# Properties predicted by machine learning for known or invented materials

Within ML-DFT (r2SCAN), Rh2AuGa3 (space group Fmmm) is found to have a volumetric mass density of 11.3 g cm⁻³.